Estimates, from a fitted model

# ML-estimated fundamental band gap [electronvolts]; ML-estimated melting point [K]; ML-estimated formation enthalpy [eV/atom]
Rb<sub>2</sub>HgBr<sub>4</sub> is 3.3 648 -1.4
Sr<sub>2</sub>NbSmO<sub>6</sub> is 3.9 2571 -3.4
tetragonal AgNiHgHfSe<sub>4</sub> (No. 82) is 0.9 1083 -0.62
K0.2Na0.8Nd3GeS7 is 2.7 1492 -1.8
MgSi<sub>0.02</sub>Ge<sub>0.98</sub>P<sub>2</sub> is 2.1 1304 -0.40
Cs₂IrCl₂.₄Br₃.₆ is 1.5 719 -1.3
Rb<sub>7</sub>TaAs<sub>4</sub> is 1.2 1002 -0.60
Zn<sub>6</sub>O<sub>5</sub>Cl<sub>2</sub> is 3.6 1439 -1.7